Machine-learning estimates, not calculations

Crystal	Functional	Remark	Ideal work of separation [J/m^2]
LaZn₅(112̄1) covered by Li(100)	ML-estimated r²SCAN+rVV10	-	1.7
AcOBr(001) covered by Ni₃Sn₄(100)	ML-estimated r²SCAN+rVV10	this method failed a lab check: work of separation	0.4
Pm-3m NdZn(111) on Fm-3m KCl(100)	ML-estimated r²SCAN+rVV10	this method failed a lab check: work of separation	0.5
MgNb₂O₆(010) covered by Ni(110)	ML-estimated r²SCAN+rVV10	this method failed a lab check: work of separation	1.7
ZrW₂(110) covered by NbSb₂(201̄)	ML-estimated r²SCAN+rVV10	-	3.3